Properties predicted by machine learning for possibly hypothetical materials (not first-principles results).

[ML-r²SCAN+rVV10] tetragonal Sn (100) on c-BN (110) (remark: this method failed a lab check): work of separation per unit area = 0.4 J/m²
[ML-r²SCAN+rVV10] Rb2ThBr6 (P2_1/c): E_f = -2.0 eV atom⁻¹